Estimates for ideal, clean interfaces

surrogate r²SCAN+rVV10 gives CoB(210) with an Ir(110) overlayer an interfacial work of separation of 4.8 J/m2. surrogate r²SCAN+rVV10 gives BaTe2(112) with a NbAs(001) overlayer (remark: this method failed a lab check: work of separation) an interfacial work of separation of 2.61 J/m2. surrogate r²SCAN+rVV10 predicts that La(111) on ZrSi(210) (FeB structure) (remark: this method has passed no lab check, and failed one on pairs that react) has an interfacial work of separation of 2.25 J/m2. surrogate r²SCAN+rVV10 predicts that Fe2B(101) with a PtSb(10-10) overlayer has an interfacial work of separation of 2.08 J/m2. surrogate r²SCAN+rVV10 predicts that LuRh2(111) with a PdSb2(111) overlayer has an interfacial work of separation of 3.25 J/m2. surrogate r²SCAN+rVV10 gives NbRuSb(100) with a CoGa(110) overlayer (remark: this method failed a lab check: work of separation) an interfacial work of separation of 2.21 J/m2. surrogate r²SCAN+rVV10 gives RuO2(110) with a TiO(20-1) overlayer an interfacial work of separation of 3.88 J/m2. surrogate r²SCAN+rVV10 predicts that W2B(211) with a Sr2Nb5O9(001) overlayer has an interfacial work of separation of 2.11 J/m2.